These calculated values have been blurred a little, so none is exact

monoclinic Ga$_{2}$O$_{3}$, vacancy-Ge pair (V$_{O}$–Ge$_{Ga}$) by approximate HSE06 (remark: at or just beyond a band edge in HSE06) → ε(+/-) − E$_{v}$ 4.02 eV
alpha-Al$_{2}$O$_{3}$, Mg-Cl pair (Mg$_{Al}$–Cl$_{O}$) by approximate HSE06 (remark: Cl_O–Mg_Al(-2) has rearranged away from the named sites; the host may rearrange around Cl_O–Mg_Al(-2); at or just beyond a band edge in HSE06) → ε(0/2-) − E$_{v}$ 8.39 eV
monoclinic HfO2 [P21/c], Lu on Hf's site next to Zr on Hf's site by approximate HSE06 → ε(+/0) − E$_{v}$ 0.55 eV
zinc-blende SiC, vacancy-C pair (V$_{Si}$–C$_{Si}$) by approximate HSE06 (remark: C_Si–v_Si(+1) can rearrange into a lower defect; C_Si–v_Si can rearrange into a lower defect) → ε(+/0) − E$_{v}$ 0.5 eV